These calculated values have been blurred a little, so none is exact

A nearest-neighbor pair of a Li atom at an interstitial site and a Mg atom occupying a Ga site in zinc-blende GaAs (F-43m) was studied in approximate HSE06, where its binding energy with the Fermi level at the conduction band's bottom equals 0.55 eV.